ML estimates (not calculations).

With ML-hybrid DFT (HSE06), we obtain for amorphous La42Al29Ga22Ta7 oxide (remark: a learned potential made the glass) a predicted Eg including tail states of 5.09 eV. With ML-hybrid DFT (HSE06), we obtain for melt-quenched amorphous germanium magnesium oxynitride (Ge0.76Mg0.24O1.012N0.499) (remark: a learned potential made the glass) a predicted Eg including tail states of 3.52 eV.